Estimated by a model fitted to DFT

At the ML-r2SCAN+rVV10 level, AuSn(10-11) on top of PbF$_{2}$(110) (remark: this method failed a lab check: work of separation) shows a work of separation of 0.47 J m-2. According to ML-r2SCAN+rVV10, Fm-3m VN(100) on Pnnm RuP2(010) (remark: this method failed a lab check: work of separation) has a work of separation of 1.69 J m-2. At the ML-r2SCAN+rVV10 level, P-31c Ti3O(0001) on P63/mmc AuSn(0001) shows a work of separation of 3.62 J m-2. According to ML-r2SCAN+rVV10, R-3m BaGeF6(11-20) on P63mc BeO(11-20) has a work of separation of 0.42 J m-2. At the ML-r2SCAN+rVV10 level, P63/mmc Ti(0001) on R-3 Ba2BiSbO6(10-11) (remark: this method failed a lab check: work of separation) shows a work of separation of 3.13 J m-2. At the ML-r2SCAN+rVV10 level, TiIr$_{3}$(100) on top of SrHBr(001) (remark: this method failed a lab check: work of separation) shows a work of separation of 0.53 J m-2. According to ML-r2SCAN+rVV10, C2/c LuNbO4(110) on Pna21 ZnSiN2(120) has a work of separation of 1.77 J m-2. According to ML-r2SCAN+rVV10, CuTe(001) on top of RbTmS$_{2}$(10-14) (remark: this method failed a lab check: work of separation) has a work of separation of 0.3 J m-2. At the ML-r2SCAN+rVV10 level, I4/m Ti5Se4(110) on P-3m1 MgBr2(0001) (remark: this method failed a lab check: work of separation) shows a work of separation of 0.29 J m-2. At the ML-r2SCAN+rVV10 level, Zr$_{3}$Te(110) on top of orthorhombic BaTiO$_{3}$(010) (remark: this method failed a lab check: work of separation) shows a work of separation of 2.41 J m-2. At the ML-r2SCAN+rVV10 level, Ta$_{6}$S(001) on top of Si$_{2}$N$_{2}$O(100) (remark: this method failed a lab check: work of separation) shows a work of separation of 3.6 J m-2. At the ML-r2SCAN+rVV10 level, La$_{2}$O$_{2}$S(01-11) on top of tetragonal BaTiO$_{3}$(100) shows a work of separation of 1.6 J m-2. At the ML-r2SCAN+rVV10 level, Re(0001)/berlinite-type GaPO$_{4}$(01−12) (remark: this method failed a lab check: a work of adhesion's change between two substrates) shows a work of separation of 1.54 J m-2. According to ML-r2SCAN+rVV10, V(110) on top of Te(10-10) (remark: this method failed a lab check: work of separation) has a work of separation of 3.09 J m-2. At the ML-r2SCAN+rVV10 level, β-MoTe$_{2}$(001) on top of YAg(110) shows a work of separation of 1.46 J m-2. According to ML-r2SCAN+rVV10, RbSmSe$_{2}$(10-11) on top of SrMg$_{2}$Bi$_{2}$(0001) has a work of separation of 0.49 J m-2. At the ML-r2SCAN+rVV10 level, Cmcm YGe(001) on Fm-3m SrF2(111) (remark: this method failed a lab check: work of separation) shows a work of separation of 0.77 J m-2. At the ML-r2SCAN+rVV10 level, Cr(110)/B-terminated CuAl2-type W$_{2}$B(001) (remark: this method has passed no lab check, and failed one on pairs that react) shows a work of separation of 4.96 J m-2. According to ML-r2SCAN+rVV10, TaN(10-10) [P-62m] on top of BaZnF$_{4}$(110) (remark: this method failed a lab check: work of separation) has a work of separation of 1.92 J m-2. At the ML-r2SCAN+rVV10 level, Be(0001) on top of NbAu$_{2}$(10-11) shows a work of separation of 3.39 J m-2. At the ML-r2SCAN+rVV10 level, La(111) on TaN(110) (rock salt structure) (remark: this method has passed no lab check, and failed one on pairs that react) shows a work of separation of 3.49 J m-2. At the ML-r2SCAN+rVV10 level, Mg(0001) on top of PtAl(111) shows a work of separation of 2.8 J m-2. According to ML-r2SCAN+rVV10, Na(110) on top of YRh$_{2}$(100) has a work of separation of 1.38 J m-2. According to ML-r2SCAN+rVV10, Sr$_{2}$Ru$_{3}$O$_{10}$(10-1) on top of RuS$_{2}$(100) (remark: this method failed a lab check: work of separation) has a work of separation of 1.59 J m-2. At the ML-r2SCAN+rVV10 level, Be(0001)/Al-terminated aluminium diboride-type AlB$_{2}$(0001) (remark: this method has passed no lab check, and failed one on pairs that react) shows a work of separation of 2.42 J m-2. According to ML-r2SCAN+rVV10, La(001)/orthorhombic perovskite-type LaInO$_{3}$(010) (remark: this method failed a lab check: a work of adhesion's change between two substrates) has a work of separation of 3.94 J m-2. At the ML-r2SCAN+rVV10 level, V$_{2}$AlC(0001) on top of hexagonal Co(0001) shows a work of separation of 5.3 J m-2. According to ML-r2SCAN+rVV10, ThIr$_{5}$(10-10) on top of InF$_{3}$(0001) (remark: this method failed a lab check: work of separation) has a work of separation of 2.21 J m-2. According to ML-r2SCAN+rVV10, Y$_{5}$Ge$_{3}$(0001) on top of ZnTe(111)B (remark: this method failed a lab check: work of separation) has a work of separation of 1.62 J m-2. At the ML-r2SCAN+rVV10 level, Be(0001)/V-terminated aluminium diboride-type VB$_{2}$(0001) (remark: this method has passed no lab check, and failed one on pairs that react) shows a work of separation of 4.8 J m-2. At the ML-r2SCAN+rVV10 level, ErMg(110) on top of ThNi$_{2}$(10-11) shows a work of separation of 2.61 J m-2. According to ML-r2SCAN+rVV10, P63/mmc Ti2GaC(0001) on R-3c Ti2O3(0001) has a work of separation of 3.43 J m-2.